A fitted model's guesses for possibly hypothetical materials (not first-principles results).

[ML-r²SCAN+U] MnV2MoO8 in Cmmm: plasma frequency = 1.76 eV
[ML-r2SCAN] Mo12CrSi23 in P1, No. 1: plasma frequency = 1.38 eV
[ML-r2SCAN] Cu2In3Ga9 in Immm: plasma frequency = 6.56 eV
[ML-r2SCAN] V6W3Ru in P21/m: plasma frequency = 4.95 eV